## Pt13Te23 in P31m
ML-r2SCAN+rVV10 results
unscreened plasma frequency: 2.48 eV